Source of all values: a machine-learned model estimating the named method's output, not calculations or measurements. Some random noise has been added.

Applied to an interstitial Zn atom at the interface between Ir2Si and Si(111) (remark: an idealized interface), ML-estimated r2SCAN gives the interface segregation energy as -2.66 eV.
Density functional theory with ML-estimated r2SCAN puts the interface segregation energy (lowest-energy interface site minus semiconductor bulk site) for Ga on a host lattice site at the Si(001) face beneath a layer of HfH2 (remark: an idealized interface) at -0.9 eV.
[ML-estimated HSE06] The total vacancy-dopant binding energy for the SbBV complex in silicon (remark: all defects neutral) is 2.3 eV.
Within ML-estimated HSE06, the neutral binding energy (referenced to the two isolated neutral defects, positive if pairing is favoured) for the first-neighbour pair formed by substitutional Sb on the N site and Br substituting for N in Si3N4 (P63/m) comes to 0.3 eV.
Our ML-estimated HSE06 estimate of the neutral-pair binding energy (positive when the pair is more stable than its separate neutral parts) for Bi substituting for Ge with one W atom in an interstitial position as its nearest neighbour in germanium is 0.0 eV.
The entry for As occupying one O site and a single S atom replacing O in adjacent positions in the LaAlO3 lattice records the ML-estimated HSE06 binding energy (separated minus paired, all defects neutral) as 1.1 eV.
Within the ML-estimated HSE06 approximation, the incremental interstitial binding energy for the defect in germanium made by adding an extra Ta atom between lattice sites to a monovacancy with four Te substituted in its first shell (remark: all defects neutral) takes the value 1.5 eV.
Applied to Ge (Fd-3m) with an interstitial N atom sitting right next to a substitutional C atom (remark: all defects neutral), ML-estimated HSE06 gives the defect-defect binding energy as 1.1 eV.
If you need the segregation energy (best interface site versus semiconductor bulk, negative values favour pile-up) for the Li interstitial at the amorphous Hf0.5Zr0.5O1.45N0.36/Si(001) interface (remark: an idealized interface; a learned potential made the glass), ML-estimated r2SCAN gives about -2.0 eV.
Density functional theory with ML-estimated HSE06 puts the pair stabilization energy (energy saved by combining two neutral defects into a neutral complex) for the Ca_In substitutional defect next to Li at a site normally held by In in zinc-blende InP at 0.5 eV.
At the ML-estimated r2SCAN level, the energy of segregation (dopant at the optimal interface site minus dopant in the semiconductor) for C substituting for Si in the interfacial region of CaGe2 (CaSi2 type)/Si(111) (remark: an idealized interface) is 0.3 eV.
Turning to interstitial Zr paired with Sb substituting for Si at nearest-neighbour distance in SiGe, ordered as zinc blende (the real alloy is random), the ML-estimated HSE06 defect-pair binding energy (all species neutral, positive for attraction) amounts to 0.3 eV.
ML-estimated r2SCAN relaxed separation energy per unit area for the Au(001)/TaN-ended Ta2N(10-11) (ε-Fe2N structure) junction incorporating 0.41 ML of Mg (remark: not checked against measurements): 2.1 J/m².
Note on Cd(0001) on B-ended aluminium diboride-type ScB2(11-21) with 6.0 Cl atoms per square nanometre where the two meet (remark: this method has passed no lab check, and failed one on pairs that react): relaxed work of separation with ML-estimated r2SCAN+rVV10 is 0.45 J/m2.
For the segregation energy (minimum dopant energy over interface sites minus its energy within the semiconductor) of Zn on a host lattice site at an interface site in the NbB/Si(001) stack (remark: an idealized interface), ML-estimated r2SCAN yields -2.12 eV.
